Estimated by a model fitted to DFT

ML-predicted HSE06 predicts that Br on the O sublattice and the Re_Hf substitutional defect on neighbouring sites in monoclinic HfO2 [P21/c] has a stabilization energy of the pair in Br_O(+1) + Re_Hf(+2) → Br_O–Re_Hf(+3) of -0.23 eV.
ML-estimated HSE06 gives Se on O's site next to Y on Ga's site in beta-Ga2O3 [C2/m] a binding energy (positive if they attract) (Fermi level at the host's own trapped hole's level) of 0.16 eV.
ML-predicted HSE06 gives the Be_Ge substitutional defect next to the Zn-on-Ge substitution in diamond-cubic Ge (remark: shallow levels aren't counted) a thermodynamic -3/-4 level above the valence band of 0.63 eV.
ML-estimated HSE06 predicts that Te substituting for O paired with a single F interstitial at nearest-neighbour distance in sapphire (Al2O3) (remark: shallow levels aren't counted) has a ε(+5/+4) above the valence band maximum of 0.1 eV.
ML-HSE06 gives a missing Ga atom paired with a Co_i interstitial in zinc-blende GaAs [F-43m] (remark: shallow levels aren't counted) a charge transition level (-1/-2) below the conduction band minimum of 0.98 eV.
surrogate hybrid DFT (HSE06) predicts that a vanadium interstitial defect next to the vacancy in Si has a binding energy (positive if they attract) (between neutral defects) of 3.05 eV.
ML-predicted HSE06 gives In at a Sn site next to Si on the Sn site in rutile SnO2 a stabilization energy of the pair in In_Sn(0) + Si_Sn(0) → In_Sn–Si_Sn(0) of 0.72 eV.
ML-HSE06 predicts that B substituting for Zn directly beside an extra In atom between lattice sites in crystalline InGaZnO4, with Ga and Zn ordered in rows has a stabilization energy of the pair in B_Zn(+1) + In_i(+1) → B_Zn–In_i(+2) of 1.35 eV.